A fitted model's guesses for possibly hypothetical materials (not simulated directly)

We ran ML-r2SCAN+rVV10 with HSE06 band edges on Ir(001) on KMgF3(110) (cubic perovskite structure) and found that its n-type SBH is 4.10 eV.